formula, symmetry, functional, bulk modulus [GPa]
Ba9Ra3Er8O20F8, C2/c, ML-DFT-r2SCAN, 95